A fitted model's guesses for real and hypothetical materials (not first-principles results):

[ML-DD-RSH-CAM] Ca2HfSnSi2O10 in P-1, Cl on O's site (remark: further charges may be stable): (1+/0) donor level above the valence band = 6.4 eV
[ML-r²SCAN+rVV10] C2/m Ni3Sn4(001) on F-43m AlP(110) (remark: this method failed a lab check): ideal work of separation = 1.3 J/m2
[ML-DFT-HSE06] RbNb2SbO8 in P2/c: estimated E_gap = 4.7 eV
[ML-DFT-r2SCAN] MgAl2C2 in Pnnm: K_0 = 145 GPa
[ML-DFT-r2SCAN] VMn4Co in P3m1, (10-13) surface: γ_surf = 2.1 J/m2
[ML-DFT-r2SCAN] Ti2MnK2CuSn2 in P-4m2: K_0 = 37 GPa
[ML-DFT-r2SCAN] ordered Ba0.5Sr0.5Al2S4 in Fddd: high-frequency dielectric constant = 4.2
[ML-r²SCAN+rVV10] Al0.48Ti0.3Sr0.14Hf0.08Ox glass (remark: a learned potential made the glass): Young modulus = 115 GPa
[ML-DFT-HSE06] Ni6GeO8 in Fm-3m: heat of formation = -1.4 eV/atom
[ML-r²SCAN+rVV10 on a learned potential's paths] Sr2MnGe2O7 in C2, Mn vacancy (v_Mn) diffusion, ion charge: 2, path: the easiest: diffusion energy barrier = 1.2 eV
[ML-DFT-r2SCAN] Zr8Cu8PdPt7 in Pmmm: free-carrier plasma frequency = 3.5 eV
[ML-r²SCAN with HSE06 band edges] AgSO3F in P21, substitutional Cl on the O site (Cl_O) (remark: further charges may be stable): (0/1−) acceptor level above the valence band = 2.0 eV
[ML-r²SCAN+rVV10] W-B-Si-O-N glass (cation ratio W:B:Si = 44:42:14, N/(N+O) = 0.5) (remark: a learned potential made the glass): Young modulus = 110 GPa
[ML-r²SCAN with HSE06 band edges] CaBi2–ZnO(000-1) interface (remark: this method failed a lab check): electron barrier height = 0.2 eV
[ML-DFT-HSE06] Ba2MgBiAs in Cmc21, substitutional Sn on the Bi site (Sn_Bi) (remark: further charges may be stable): (1+/0) donor level above the valence band = 0.0 eV
[ML-DFT-r2SCAN] Fr3HS in Pm-3m: heat of formation = -0.8 eV/atom